# Learned estimates of DFT results for real and hypothetical materials (not calculations)

ML-r²SCAN+rVV10 run on glassy SiMgBCaOxNy (Si:Mg:B:Ca = 51:31:12:6, O:N = 77:23) (remark: a learned potential made the glass) finished: energy of formation from the elements = -2.5 eV per atom
ML-DFT (r2SCAN) run on YAl(BO3)2 (11-20) [P63/m, No. 176] finished: E_vac − E_VBM = 6.9 eV
ML-r²SCAN+rVV10 run on cubic C (111)/SrMg2As2 (0001) junction (remark: this method failed a lab check) finished: W_sep = 2.2 J m⁻²
ML-r²SCAN+rVV10 run on amorphous Al72Zr22Ba6 oxynitride with 13% N (remark: a learned potential made the glass) finished: mass density (ρ) = 3.9 g/cm^3
ML-DFT (r2SCAN) run on amorphous Fe72Ni14Co14 (remark: a learned potential made the glass; the modulus is about 15% above a fully relaxed glass's) finished: tensile modulus = 151 GPa
ML-r²SCAN+rVV10 run on glassy B14C55In31 (2.221 g/cc) (remark: a learned potential made the glass) finished: tensile modulus = 137 GPa
ML-r²SCAN with HSE06 band edges run on Ti2Pd3 contact on H-terminated diamond (100) (remark: this method failed a lab check) finished: n-SBH = 4.7 eV
ML-DFT (r2SCAN) run on Fe2Pt [C2/m, No. 12] finished: plasma energy ħω_p = 5.7 eV
ML-r²SCAN with HSE06 band edges run on Cs3OCl [Pnma, No. 62], O_i center (remark: further charges may be stable) finished: transition level ε(+1/0) measured from the VBM = 0.5 eV
ML-HSE06 + spin-orbit coupling run on junction between GaAs and In0.4375Ga0.5625As0.8125P0.1875 on a (001) GaAs substrate (remark: this method failed a lab check) finished: conduction band lineup (In0.4375Ga0.5625As0.8125P0.1875 measured from GaAs) = -0.2 eV
ML-DFT (r2SCAN) run on V3Si contact on β-Ga2O3 (-201) finished: energy per unit interface area = -0.7 J m⁻²
ML-hybrid DFT (HSE06) run on Ge5Te2S [P222, No. 16] finished: ion-clamped dielectric constant = 22
ML-HSE06 + spin-orbit coupling run on AlAs/In0.9375Ga0.0625P on InP(001) (remark: this method failed a lab check) finished: conduction band lineup (In0.9375Ga0.0625P measured from AlAs) = -0.3 eV
ML-DFT (r2SCAN) run on hafnium monoboride (01-12) [P-3m1, No. 164] finished: vacuum work function = 3.8 eV
ML-r²SCAN+rVV10 with HSE06 band edges run on BaZrO3 (100)/monoclinic Ga2O3 (100) heterointerface, coincidence cell 2 finished: valence band lineup (BaZrO3 measured from Ga2O3) = 0.4 eV
ML-r²SCAN on a learned potential's paths run on InIrGe2 [P21/m, No. 11], Ge hopping between interstitial positions, path: the easiest finished: Em = 0.4 eV
ML-DFT (r2SCAN) run on IrSi contact on H-terminated diamond (100) finished: energy per unit interface area = 2.1 J m⁻²
ML-DFT (r2SCAN) run on OsAl on amorphous HfSiO4 (remark: a learned potential made the glass; this method failed a lab check) finished: metal gate effective work function = 4.1 eV
ML-r²SCAN with HSE06 band edges run on Cu2ZnSiTe3S [Cm, No. 8], Cr_Cu center (remark: further charges may be stable) finished: transition level ε(+1/0) measured from the VBM = 0.3 eV
ML-r²SCAN+rVV10 run on Be2SAt2 [R-3m, No. 166] finished: conduction-band effective mass = 0.5 mₑ
ML-PBEsol+U run on K3Zn2F9 [P-3m1] (remark: without LO-TO splitting) finished: highest phonon wavenumber at q = 0 (without LO–TO splitting) = 505 cm-1
ML-DFT (r2SCAN) run on Rb6Sn43H6 [R32, No. 155] finished: bulk elastic modulus = 29 GPa
ML-HSE06 + spin-orbit coupling run on GaAs0.125Sb0.875/AlAs0.875P0.125 on GaAs(001) (remark: this method failed a lab check) finished: valence band lineup (GaAs0.125Sb0.875 measured from AlAs0.875P0.125) = 1.7 eV
ML-r²SCAN+rVV10 run on C11H9BrN4S [Pc, No. 7] finished: hole effective mass = 7 mₑ
ML-hybrid DFT (HSE06) run on SrZnPF [P4/nmm], Sr vacancy (remark: further charges may be stable) finished: transition level ε(0/−1) measured from the VBM = 0.0 eV
ML-hybrid DFT (HSE06) run on RbLaPd2F8 [Pnma, No. 62] finished: estimated energy gap = 3.4 eV
ML-r²SCAN+rVV10 with HSE06 band edges run on SrMoO4 (101)/GaGeTe (0001) heterointerface finished: valence band lineup (SrMoO4 measured from GaGeTe) = -2.3 eV
an ML model of a learned potential run on glassy As42Si9Te49 finished: mass density (ρ) = 5.0 g/cm^3
an ML model of a dielectric-dependent hybrid + spin-orbit coupling run on junction between Ba0.5Ca0.5Hf0.25Ti0.75O3 and KTaO3 on a (001) NdScO3 substrate (remark: this method failed a lab check) finished: conduction band lineup (KTaO3 measured from Ba0.5Ca0.5Hf0.25Ti0.75O3) = 0.0 eV
ML-DFT (r2SCAN) run on Cs2Os2S5 (201) [C2, No. 5] finished: E_vac − E_VBM = 3.7 eV
ML-HSE06 + spin-orbit coupling run on In0.3125Ga0.6875As/Hg0.0625Zn0.9375Se0.125Te0.875 on GaAs(001) (remark: this method failed a lab check) finished: valence band lineup (In0.3125Ga0.6875As measured from Hg0.0625Zn0.9375Se0.125Te0.875) = -0.2 eV
ML-hybrid DFT (HSE06) run on Ag2ZnSiO4 (110) [I-4, No. 82], from the bulk band edges finished: E_vac − E_VBM = 7.0 eV